crystal & space group & method & remark & result \\
\hline
(Nb,Zr)O_x-inserted amorphous SiO2/HfO2 at a cation dose of 10.9×10¹⁴ cm⁻² (50% Nb, 50% Zr) & - & ML-r²SCAN & a learned potential made the glass; this method failed a lab check; the HfO2 is largely crystalline & threshold voltage shift -0.114 V \\
crystalline MgTa/amorphous ZrO2 interface, interfacial oxygen 7 nm⁻² & - & ML-r²SCAN & a learned potential made the glass; this method failed a lab check & metal gate effective work function 3.47 eV \\
Sc2CuGe2 & C2/m & ML-r²SCAN & - & plasma energy 2.69 eV \\
CsBa2Si27Pd2Pt15 & R3 & ML-r²SCAN & - & plasma energy 2.54 eV \\
amorphous Ga–Sb–Te–S (13 at.% Ga, 49 at.% Sb, 4 at.% Te and 34 at.% S) & - & ML-r2SCAN+rVV10 & a learned potential made the glass & density 4.94 g cm⁻³ \\
Ca3TiO5 & R-3m & ML-r²SCAN & - & bulk modulus B_0 116 GPa \\
Hf(0001)–ML TiS3 interface & - & ML-r2SCAN+rVV10 with HSE06 band edges & this method failed a lab check & E_c − E_F at the interface -0.02 eV \\
Fd-3m PrPt2(110) on Pnnm InS(010) & - & ML-r2SCAN+rVV10 & this method failed a lab check & work of separation 2.22 J m-2 \\